{"formula": "trigonal SrZn2As2(0001)/SiO2(001) (P41212) heterojunction", "xc": "ML-r2SCAN+rVV10 with HSE06 band edges", "conduction band offset ΔE_c (positive if lower in SiO2) [eV]": -2.52}
{"formula": "tetragonal TeO2(101)/pyrite-type RuSe2(100) heterojunction", "xc": "ML-r2SCAN+rVV10 with HSE06 band edges", "conduction band offset ΔE_c (positive if lower in RuSe2) [eV]": 1.52}
{"formula": "cubic InSb(111)A/cubic BaTe(100) heterojunction", "xc": "ML-r2SCAN+rVV10 with HSE06 band edges", "conduction band offset ΔE_c (positive if lower in BaTe) [eV]": -0.71}
{"formula": "P-3m1 MgBr2(0001) on R-3m TlErS2(0001)", "xc": "ML-r2SCAN+rVV10 with HSE06 band edges", "remark": "4f levels left out", "conduction band offset ΔE_c (positive if lower in TlErS2) [eV]": -0.27}
{"formula": "palmierite-type Ba3P2O8(0001)/cubic GaP(110) heterojunction", "xc": "ML-r2SCAN+rVV10 with HSE06 band edges", "conduction band offset ΔE_c (positive if lower in GaP) [eV]": 4.96}
{"formula": "hexagonal WS2(0001)/corundum-type Mg4Nb2O9(0001) heterojunction", "xc": "ML-r2SCAN+rVV10 with HSE06 band edges", "conduction band offset ΔE_c (positive if lower in Mg4Nb2O9) [eV]": -3.04}
{"formula": "monoclinic Ga4GeO8(001)/hexagonal MoS2(0001) heterojunction", "xc": "ML-r2SCAN+rVV10 with HSE06 band edges", "conduction band offset ΔE_c (positive if lower in MoS2) [eV]": -0.67}
{"formula": "tetragonal Cu2CdSiTe4(001)/tetragonal BaHfN2(001) heterojunction", "xc": "ML-r2SCAN+rVV10 with HSE06 band edges", "conduction band offset ΔE_c (positive if lower in BaHfN2) [eV]": -1.11}
{"formula": "tetragonal Cu2HgGeS4(110)/hexagonal AlN(10-10) heterojunction", "xc": "ML-r2SCAN+rVV10 with HSE06 band edges", "conduction band offset ΔE_c (positive if lower in AlN) [eV]": -2.98}
{"formula": "cubic SrSe(100)/tetragonal AgYTe2(101) heterojunction", "xc": "ML-r2SCAN+rVV10 with HSE06 band edges", "conduction band offset ΔE_c (positive if lower in AgYTe2) [eV]": 0.89}
{"formula": "trigonal GeO2(01-11)/δ-Ga2O3(100) heterojunction, fit 2", "xc": "ML-r2SCAN+rVV10 with HSE06 band edges", "conduction band offset ΔE_c (positive if lower in Ga2O3) [eV]": 0.40}
{"formula": "cubic CaO(100)/monoclinic YNbO4(010) heterojunction", "xc": "ML-r2SCAN+rVV10 with HSE06 band edges", "conduction band offset ΔE_c (positive if lower in YNbO4) [eV]": 1.83}
{"formula": "cubic GeTe(100)/cubic C(100) heterojunction", "xc": "ML-r2SCAN+rVV10 with HSE06 band edges", "conduction band offset ΔE_c (positive if lower in C) [eV]": -3.71}
{"formula": "cubic SrCl2(111)/cubic Y2O3(110) heterojunction", "xc": "ML-r2SCAN+rVV10 with HSE06 band edges", "conduction band offset ΔE_c (positive if lower in Y2O3) [eV]": 0.24}
{"formula": "F-43m YNiBi(100) on P63/mmc MoSe2(0001)", "xc": "ML-r2SCAN+rVV10 with HSE06 band edges", "conduction band offset ΔE_c (positive if lower in MoSe2) [eV]": -0.05}
{"formula": "orthorhombic InS(010)/cubic ZnS(110) heterojunction", "xc": "ML-r2SCAN+rVV10 with HSE06 band edges", "conduction band offset ΔE_c (positive if lower in ZnS) [eV]": -0.99}
{"formula": "rhombohedral InSe(0001)/rhombohedral GaF3(01-12) heterojunction", "xc": "ML-r2SCAN+rVV10 with HSE06 band edges", "conduction band offset ΔE_c (positive if lower in GaF3) [eV]": 0.36}
{"formula": "orthorhombic Mg2SiO4(010)/TiO2(110) (P42/mnm) heterojunction, fit 2", "xc": "ML-r2SCAN+rVV10 with HSE06 band edges", "conduction band offset ΔE_c (positive if lower in TiO2) [eV]": 2.74}
{"formula": "tetragonal ZrO2(001)/orthorhombic TlI(001) heterojunction", "xc": "ML-r2SCAN+rVV10 with HSE06 band edges", "conduction band offset ΔE_c (positive if lower in TlI) [eV]": 0.79}
{"formula": "Pbca ZnSb(100) on Fm-3m BaO(100)", "xc": "ML-r2SCAN+rVV10 with HSE06 band edges", "conduction band offset ΔE_c (positive if lower in BaO) [eV]": -1.55}
{"formula": "tetragonal Cu2HgSiTe4(001)/cubic SrS(100) heterojunction, fit 2", "xc": "ML-r2SCAN+rVV10 with HSE06 band edges", "conduction band offset ΔE_c (positive if lower in SrS) [eV]": -1.31}
{"formula": "I41/amd ScPO4(110) on Cmcm Sr3Sn2O7(100)", "xc": "ML-r2SCAN+rVV10 with HSE06 band edges", "conduction band offset ΔE_c (positive if lower in Sr3Sn2O7) [eV]": 1.37}
{"formula": "monoclinic SrGeO3(10-1)/α-CdP2(100) heterojunction", "xc": "ML-r2SCAN+rVV10 with HSE06 band edges", "conduction band offset ΔE_c (positive if lower in CdP2) [eV]": -0.20}
{"formula": "trigonal Ge2Sb2Te5(0001)/cubic Ge(111) heterojunction, fit 3", "xc": "ML-r2SCAN+rVV10 with HSE06 band edges", "conduction band offset ΔE_c (positive if lower in Ge) [eV]": -0.48}